# Surrogate-model predictions (not simulated directly)

SrCoVTe3 (P21/m) by ML-r²SCAN+rVV10 → crystal density 6.05 g cm⁻³
K4Ga2Re2Pb3O16 (C2/c) by ML-r²SCAN with spin–orbit coupling → band gap Eg including spin-orbit coupling (r2SCAN) 1.16 eV
Cr3Rh4Si (I4/mmm) by ML-r2SCAN → imaginary part of the dielectric constant due to interband transitions at 2 eV 29.4
VSb3S8 (R-3m) by ML-r²SCAN+rVV10 → incompressibility K 27 GPa
SrAlH5 (Pna21), T = 300 K by ML-r2SCAN → 50% quantile of the κL-weighted phonon frequency distribution 54.6 cm^-1
Mg8Ag2Sn (Imm2) by ML-r2SCAN → spin-orbit-corrected cohesive energy E_coh 2.15 eV/atom
Zn2Ag4As (P-4m2) by ML-r2SCAN → Fermi velocity vF (rms) 8.4 ×10⁵ m/s
Ga2Po2Se (Cc), T = 300 K by ML-r²SCAN+rVV10 → phonon thermal diffusivity 1.55 mm²/s
La2Ir3P (Fmmm) by ML-r2SCAN → electronic DOS at the Fermi energy 0.403 per eV per atom
CaRh2Fe2 (Fddd), neutral missing Ca atom (V_Ca), Ca-rich conditions by ML-r2SCAN → formation energy without structural relaxation 3.57 eV
Rb3Al6S10Cl (R3m) by ML-r2SCAN → m*_DOS,h 5.6 m_0
GeCoFe4 (F-43m) by ML-r2SCAN → largest site-resolved magnetic moment 2.81 μB
Cs5SiSbP2 (Pnma) by ML-r²SCAN+rVV10 → crystal density 4.12 g cm⁻³
Ba2IrGe (C2/m) by ML-r2SCAN → perceptual lightness L* 70.7
Rh5In2Al (Fd-3m) by ML-r2SCAN → longitudinal elastic wave velocity (vl) 5.33 km s⁻¹
Au6Zn2In (C2/m) by ML-r2SCAN → perceptual lightness L* 88.7
CuAuF5 (C2/c) by ML-r²SCAN+U → DOS effective mass md* of the conduction band 11.2 m_0
Na4Sc12N3O12F (Ibam) by ML-r2SCAN → crystal density 3.87 g cm⁻³
CaPd4Cu2In (R-3m) by ML-r2SCAN → perceptual lightness L* 78.9
amorphous Si62Pt19Hf11B8 oxynitride with 20% N by ML-r²SCAN+rVV10 (remark: a learned potential made the glass) → ⟨CN_cation⟩ 4.25
Cs4Pd3SnF12 (P21) by ML-r²SCAN with spin–orbit coupling → spin-splitting coefficient α for conduction electrons 0.0788 eV Å
Ni6Fe2O9 (P-31m), T = 300 K by ML-r²SCAN+U → κL at 100 nm grain size 7.4 W/(m·K)
Ba4GeAs4 (P42/nmc) by ML-r²SCAN+rVV10 → predicted change in band gap per unit volumetric strain 1.25 eV
ScAg4Al (F-43m) by ML-r2SCAN → imaginary permittivity ε″ at 633 nm 23.7
ScCr(AlO3)2 (R-3) by ML-r²SCAN+U and HSE06 → integrated intensity of the strongest infrared absorption band 2857 km/mol
Hf4CuAlC2 (P-6m2) by ML-r2SCAN → imaginary part of the dielectric constant due to interband transitions at 1.25 eV 25.1
Ga(111) on top of SnF4(001) by ML-r²SCAN+rVV10 → minimum distance across the interface d_min 2.10 Å
As(0001) on top of Ge2Sb2Te5(0001) by ML-r²SCAN+rVV10 → interfacial dipole 0.05 eV
SrPtZn (P63/mmc) by ML-r2SCAN → atomisation energy per atom 3.72 eV/atom
Sc2BePd (P4/nmm) by ML-r2SCAN → atomisation energy per atom 4.40 eV/atom
Y10Ga7Co2Sb7Ru5 (P1) by ML-r2SCAN → Young's modulus E 128 GPa
Y2MgGe9 (P4/mmm) by ML-r2SCAN → imaginary part of the dielectric constant due to interband transitions at 1.25 eV 59.4